Output of a DFT surrogate (not simulated directly)

Calculations on Pm-3m ZrRu(110) on Pm-3m Ca3PN(100) with ML-r2SCAN+rVV10 (remark: this method failed a lab check) yield an ideal work of separation (W_sep) of 1.97 J/m^2.
Calculations on tetragonal Mo3B2(100)/orthorhombic Si2CN4(100) with ML-r2SCAN+rVV10 (remark: this method failed a lab check) yield an ideal work of separation (W_sep) of 2.32 J/m^2.
Calculations on hexagonal Hf5Si3(10-10)/tetragonal InGaP2(100) [zincblende (110)] with ML-r2SCAN+rVV10 (remark: this method failed a lab check) yield an ideal work of separation (W_sep) of 2.81 J/m^2.
With ML-r2SCAN+rVV10, we obtain for cubic RbBr(100)/rhombohedral RbTmO2(10-14), coincidence cell 3 (remark: this method failed a lab check) an ideal work of separation (W_sep) of 0.31 J/m^2.
Calculations on CrVO4-type InVO4(010)/cubic BaSnO3(100) with ML-r2SCAN+rVV10 (remark: this method failed a lab check) yield an ideal work of separation (W_sep) of 0.95 J/m^2.
Calculations on orthorhombic KAuO2(011)/trigonal SrMg2N2(0001), coincidence cell 2 with ML-r2SCAN+rVV10 (remark: this method failed a lab check) yield an ideal work of separation (W_sep) of 0.84 J/m^2.
With ML-r2SCAN+rVV10, we obtain for Pm-3m Ca3SnO(110) on P213 RuSi(100) (remark: this method failed a lab check) an ideal work of separation (W_sep) of 1.95 J/m^2.
With ML-r2SCAN+rVV10, we obtain for tetragonal Sr2TiO4(001)/body-centered cubic V(100) (remark: this method failed a lab check) an ideal work of separation (W_sep) of 1.96 J/m^2.
With ML-r2SCAN+rVV10, we obtain for hexagonal Mg(0001)/orthorhombic SnS(100) (remark: this method failed a lab check) an ideal work of separation (W_sep) of 0.54 J/m^2.
With ML-r2SCAN+rVV10, we obtain for cubic Mo3Ga(110)/rhombohedral YOF(01-12), coincidence cell 2 (remark: this method failed a lab check) an ideal work of separation (W_sep) of 1.28 J/m^2.
Calculations on tetragonal Sn(110)/tetragonal GeO2(100) with ML-r2SCAN+rVV10 (remark: this method failed a lab check) yield an ideal work of separation (W_sep) of 0.61 J/m^2.
Calculations on orthorhombic AlGaN2(100) [wurtzite (11-20)]/orthorhombic perovskite NaMgF3(010), coincidence cell 2 with ML-r2SCAN+rVV10 (remark: this method failed a lab check) yield an ideal work of separation (W_sep) of 2.18 J/m^2.